Estimates from a network trained on simulations for known or invented materials.

When In0.125Ga0.875As/In0.75Al0.25As on InP(001) is calculated with ML-HSE06 + spin-orbit coupling (remark: this method failed a lab check), the VBO (In0.125Ga0.875As − In0.75Al0.25As) is 0.20 eV.
When the interface of In0.875Ga0.125As0.125P0.875 with Hg0.0625Zn0.9375S0.6875Te0.3125 on InP(001) is calculated with ML-HSE06 + spin-orbit coupling (remark: this method failed a lab check), the VBO (In0.875Ga0.125As0.125P0.875 − Hg0.0625Zn0.9375S0.6875Te0.3125) is -0.02 eV.
When the interface of Al0.5625Ga0.4375As0.75P0.25 with Al0.3125In0.6875P on InP(001) is calculated with ML-HSE06 + spin-orbit coupling (remark: this method failed a lab check), the VBO (Al0.5625Ga0.4375As0.75P0.25 − In0.6875Al0.3125P) is 0.34 eV.
We ran ML-HSE06 + spin-orbit coupling on Hg0.1875Cd0.25Mg0.5625Te/Hg0.4375Mg0.5625Se on MgS0.25Te0.75(001) (remark: this method failed a lab check) and found that its VBO (Hg0.1875Cd0.25Mg0.5625Te − Hg0.4375Mg0.5625Se) is 0.57 eV.
When In0.1875Ga0.8125As/AlAs0.625Sb0.375 on GaAs(001) is calculated with ML-HSE06 + spin-orbit coupling (remark: this method failed a lab check), the VBO (In0.1875Ga0.8125As − AlAs0.625Sb0.375) is -0.06 eV.
We ran ML-HSE06 + spin-orbit coupling on In0.875Al0.0625Ga0.0625Sb/In0.0625Al0.4375Ga0.5As0.25Sb0.75 on In0.9375Ga0.0625Sb(001) (remark: this method failed a lab check) and found that its VBO (In0.875Al0.0625Ga0.0625Sb − In0.0625Al0.4375Ga0.5As0.25Sb0.75) is -0.08 eV.
When the interface of Sn0.125Ge0.875 with Ge0.46875Si0.53125 on Ge0.9375Sn0.0625(001) is calculated with ML-HSE06 + spin-orbit coupling (remark: this method failed a lab check), the VBO (Ge0.875Sn0.125 − Si0.53125Ge0.46875) is 0.41 eV.
We ran ML-HSE06 + spin-orbit coupling on In0.75Ga0.25As/GaAs0.1875Sb0.8125 on In0.75Al0.25As(001) (remark: this method failed a lab check) and found that its VBO (In0.75Ga0.25As − GaAs0.1875Sb0.8125) is -0.54 eV.
When the interface of MgTe0.25S0.75 with InAs on InP(001) is calculated with ML-HSE06 + spin-orbit coupling (remark: this method failed a lab check), the VBO (MgS0.75Te0.25 − InAs) is -1.32 eV.
We ran ML-HSE06 + spin-orbit coupling on the interface of In0.375Ga0.625As0.5P0.5 with GaAs on InP(001) (remark: this method failed a lab check) and found that its VBO (In0.375Ga0.625As0.5P0.5 − GaAs) is -0.23 eV.
We ran ML-HSE06 + spin-orbit coupling on the interface of GaSb0.25P0.75 with Al0.875In0.125As on Ge(110) (remark: this method failed a lab check) and found that its VBO (GaP0.75Sb0.25 − In0.125Al0.875As) is 0.50 eV.
We ran ML-HSE06 + spin-orbit coupling on the interface of Cd0.3125Zn0.6875Se with Zn0.8125Cd0.1875S0.25Se0.75 on Zn0.875Cd0.125Se(001) (remark: this method failed a lab check) and found that its VBO (Zn0.6875Cd0.3125Se − Zn0.8125Cd0.1875S0.25Se0.75) is 0.15 eV.